P$\bar{6}$m2 NbN(10$\bar{1}$1) on P6$_{3}$cm YInO$_{3}$(11$\bar{2}$0) was studied in ML-r2SCAN+rVV10 with HSE06 band edges (remark: this method failed a lab check), where its electron barrier equals 0.02 eV.
Within ML-DD-RSH-CAM, a Sn interstitial in SnS [P2/c, no. 13] (remark: further charges may be stable) is found to have a transition level above valence band (+1/0) of 0.71 eV.
Within ML-r2SCAN+rVV10, C2/c Al2Ge2O7(11-1) on P63/mmc MoS2(0001) (remark: this method failed a lab check) is found to have a work of separation of 0.26 J/m².
Within ML-RPBE, the (112) surface of ZrTa7CoNi7Sb8 [Pnma] is found to have an adsorption energy of OH by RPBE of -1.43 eV.
Within ML-r2SCAN+rVV10, SrLa$_{3}$Y$_{3}$Se$_{6}$S$_{4}$ [P3$_{1}$, no. 144] is found to have a formation energy of -2.37 eV per atom.
Cd$_{2}$SiTe$_{2}$Se$_{2}$ [P$\bar{1}$, no. 2] (for T = 300 K) was studied in ML-r2SCAN+rVV10, where its isotopically pure lattice thermal conductivity equals 1.78 W/(m K).
Si$_{18.2}$B$_{16}$Al$_{9.1}$O$_{21.5}$N$_{35.1}$ glass was studied in ML-r2SCAN+rVV10 (remark: a learned potential made the glass), where its Young's modulus equals 156 GPa.
The (100) face of Ba$_{2}$LuZrHO$_{5}$ [I4mm, no. 107] (from the bulk band edges) was studied in ML-hybrid DFT (HSE06), where its ionization potential equals 5.24 eV.
Within ML-r2SCAN+rVV10 with HSE06 band edges, I4$_{1}$/amd YSi$_{2}$(001) on Fd$\bar{3}$m La$_{2}$Hf$_{2}$O$_{7}$(110) (remark: this method failed a lab check) is found to have an electron barrier of 2.01 eV.
(Sc$_{0.59}$B$_{0.41}$)$_{2}$O$_{3}$ glass was studied in ML-r2SCAN+rVV10 (remark: a learned potential made the glass), where its Young's modulus equals 104 GPa.
F-43m GaN(110) on Fd-3m YRh2(111) was studied in ML-r2SCAN+rVV10 (remark: this method failed a lab check), where its work of separation equals 2.93 J/m².
Within ML-DFT (r2SCAN), the (110) surface of Y2Rh6BC [Fm-3m] is found to have a surface energy of 2.16 J/m².